Formula, Symmetry, Functional, Resistivity at 300 K [μΩ cm]
Ti9Pt7N2, Pm-3m, ML-PBEsol+SOC, 100
Ba3Zn8, Immm, ML-r²SCAN, 76